Calculated results with some random noise added

hexagonal La2O3, single N atom replacing O next to an interstitial H atom by approximate HSE06 (remark: the host may rearrange around N_O–H_i(+2); the host may rearrange around N_O(+1)) -> energy lowering upon pairing, N_O(+1) + H_i(+1) → N_O–H_i(+2) 0.76 eV